Machine-learning estimates, not calculations

wurtzite AlN, As occupying one N site in the first coordination shell of substitutional As on the N site | ML-predicted HSE06 | binding energy of the pair in charge state 0: 0.03 eV
ZrO2, Ta substituting Zr and migrating via a Zr vacancy, q = -3, tetragonal | ML-predicted r2SCAN | migration enthalpy: 3.3 eV
monoclinic HfO2, vacancy-mediated As_O (V_O partner), q = +1 | ML-predicted HSE06 | activation energy for migration: 2.87 eV
diamond cubic Si in Fd-3m, P on Si's site next to interstitial vanadium (V, which isn't a vacancy) | ML-estimated DFT-HSE06 | binding energy (energy cost of separating the pair) for P_Si• + vanadiumᵢ× -> (P_Si–vanadiumᵢ)•: 0.19 eV
wurtzite GaN, Se on N's site next to interstitial H | surrogate HSE06 (remark: shallow levels aren't counted) | +2/0 ionization level above the VBM: 2.15 eV
4H-SiC, In_Si-Zn_C complex | ML-predicted HSE06 | E_B (neutral): 1.47 eV
zinc-blende GaAs in F-43m, single Sc atom replacing Ga as a nearest neighbour of the N interstitial | ML-predicted HSE06 | Fermi-level-dependent binding energy at mid-gap: 0.42 eV
alpha-Al2O3 in R-3c, Ba on Al's site next to Li on Al's site | ML-predicted HSE06 (remark: shallow levels aren't counted) | position of the +2/+1 level above the VBM: 0.37 eV